Estimated by a model fitted to DFT

fcc Ac(100) deposited on fcc Pt(111); ML-estimated r2SCAN+rVV10; W_sep: 4.1 J/m^2
tetragonal Ti5Se4(100) deposited on hexagonal Mg(0001); ML-estimated r2SCAN+rVV10; W_sep: 0.6 J/m^2
cubic ZrRu(100) deposited on hexagonal NiSb(10-10); ML-estimated r2SCAN+rVV10; W_sep: 3 J/m^2
rhombohedral Al2O3(01-12) deposited on rhombohedral Sr3P2O8(0001); ML-estimated r2SCAN+rVV10; W_sep: 1.2 J/m^2